Machine-learning estimates, not calculations

Formula & Space group & Case & Functional & Remark & Result \\
\hline
SiGe, ordered as zinc blende (the real alloy is random) & - & Ca on Ge's site next to Sb on Si's site & ML-HSE06 & - & association energy for Ca_Ge(0) + Sb_Si(+1) → Ca_Ge–Sb_Si(+1) 0.63 eV \\
diamond & - & Co_C–V_C complex in charge state 0 & surrogate HSE06 & - & migration enthalpy 7.05 eV \\
diamond-cubic Ge & Fd-3m & one B atom in place of a host Ge atom adjacent to one Pd atom in place of a host Ge atom & ML-predicted HSE06 & - & binding energy of the complex formed via B_Ge(-1) + Pd_Ge(-1) → B_Ge–Pd_Ge(-2) -0.31 eV \\
monoclinic HfO2 & - & Sc_Hf-Ta_Hf pair & ML-estimated HSE06 & - & binding energy of the complex formed via Sc_Hf(-1) + Ta_Hf(-1) → Sc_Hf–Ta_Hf(-2) -0.15 eV \\
tetragonal ZrO2 & - & As_int(+3) & ML-r2SCAN & - & migration barrier 1.97 eV \\
GaP & - & O_P bound to a nearest-neighbour P vacancy, q = +2, zinc-blende & ML-predicted HSE06 & - & kinetic barrier to long-range diffusion 2.74 eV \\
3C-SiC & - & Al on Si's site next to Ta on Si's site & ML-HSE06 & - & energy gain upon Al_Si(-1) + Ta_Si(+1) → Al_Si–Ta_Si(0) 0.51 eV \\
Al2O3 & C2/m & interstitially diffusing C in charge state +4, θ-phase & ML-estimated r2SCAN & - & diffusion barrier 1.67 eV \\
wurtzite GaN & - & Be on Ga's site next to interstitial N & estimated HSE06 & - & pair binding energy at total charge 0 1.59 eV \\
2H-WSe2 & - & single Nb atom replacing W immediately neighbouring one As atom in place of a host W atom & ML-HSE06 & shallow levels aren't counted & transition level above valence band (-1/-2) 0.75 eV \\
TiN & - & Sr on Ti moving with a neighbouring V_Ti, rock-salt & ML-estimated r2SCAN & - & migration barrier 4.12 eV \\
wurtzite AlN & - & Li on Al's site next to P on Al's site & estimated HSE06 & - & charge-neutral pair binding energy 7.35 eV \\